Approximate values from a learned model for known or invented materials (not simulated directly)

crystal	space group	functional	Θ_D [K]
L21 Co2VAl	-	ML-DFT (r2SCAN)	617
Al4O	Pmmm	ML-DFT (r2SCAN)	559
SrNi3Ge2	Imma	ML-DFT (r2SCAN)	354
Ni7LaAs2	I4/mmm	ML-DFT (r2SCAN)	305